At the ML-r2SCAN level, FeTi4N3 in P63/mmc, no. 194 shows a magnetisation of 0.03 T.